Values estimated by a neural network for real and hypothetical materials.

Cr₂GeO₅(100) surface [No. 59], from the bulk band edges | ML-r²SCAN+U | IP: 6.48 eV
LiSbO₂(110) surface [No. 15], from the bulk band edges | ML-HSE06 hybrid DFT | IP: 5.34 eV
Rb3Ag4H6F [P63mc], (10-10) surface, from the bulk band edges | ML-r2SCAN meta-GGA | IP: 3.82 eV
SiSe2 [I-4], (101) surface, from the bulk band edges | ML-r2SCAN meta-GGA | IP: 6.67 eV
Ca₅W₃S₁₄(311) surface [No. 64], from the bulk band edges | ML-r2SCAN meta-GGA | IP: 6.11 eV
LiMgVO₄(112̄0) surface [No. 150], from the bulk band edges | ML-r2SCAN meta-GGA | IP: 8.06 eV
Mg(BrO₃)₂·2H₂O(100) surface [No. 14], from the bulk band edges | ML-HSE06 hybrid DFT | IP: 8.54 eV
CdInS2F [P4/nmm], (111) surface, from the bulk band edges | ML-r2SCAN meta-GGA | IP: 6.44 eV
PuCl₄O₁₂(100) surface [No. 15], from the bulk band edges | ML-r²SCAN+rVV10 | IP: 8.34 eV
Ba₃O₄(110) surface [No. 55], from the bulk band edges | ML-r2SCAN meta-GGA | IP: 3.03 eV
C₁₀H₈BrNO₂(110) surface [No. 2], from the bulk band edges | ML-r2SCAN meta-GGA | IP: 5.74 eV
orthorhombic perovskite SrHfO₃(001) surface [No. 62], from the bulk band edges | ML-r2SCAN meta-GGA | IP: 6.28 eV
SnS2 [P-3m1], (0001) surface, from the bulk band edges | ML-HSE06 hybrid DFT | IP: 7.29 eV
VW2ReO12 [P-1], (012) surface, from the bulk band edges | ML-HSE06 hybrid DFT | IP: 9.57 eV
Sr3As2 [Ia-3], (111) surface, from the bulk band edges | ML-HSE06 hybrid DFT | IP: 3.27 eV
NdZnPO(001) surface [No. 129], from the bulk band edges | ML-r2SCAN meta-GGA (remark: 4f levels left out) | IP: 4.98 eV